# Predictions of a model fitted to DFT for materials that may not exist (not simulated directly)

With ML-r2SCAN with HSE06 band edges, we obtain for Dy vacancy in LiDyO2 in I-42d (in the growth that favours it most) (remark: further charges may be stable) an energy of defect formation with the Fermi level at the gap centre of 1.26 eV. Calculations on a Cr-for-Ga substitution (Cr_Ga) in Ga5O8K in #186 with an ML model of the study of a defect (r2SCAN, against HSE06's band edges, with one trapped carrier's self-interaction removed) (remark: further charges may be stable) yield a formation energy of the defect with the Fermi level at mid-gap, under growth conditions that favour it of 0.09 eV. With an ML model of the study of a defect (r2SCAN+rVV10, against HSE06's band edges, with one trapped carrier's self-interaction removed), we obtain for an In-for-C substitution (In_C) in AlSiCN in #26 (remark: further charges may be stable) a formation energy of the defect with the Fermi level at mid-gap, under growth conditions that favour it of 7.32 eV. With ML-r2SCAN+rVV10 with HSE06 band edges, we obtain for a Zn interstitial (Zn_i) in Zn2MgSe3 in #9 (growth conditions most conducive to defect formation) (remark: further charges may be stable) an energy of defect formation with the Fermi level at the gap centre of 1.65 eV.